Compound, Symmetry, Functional, K0 [GPa]
Ra4Pt2Se, R-3m, ML-r2SCAN+rVV10, 23.7
ScCuAs₂, "I4/mmm, tetragonal", ML-r2SCAN, 99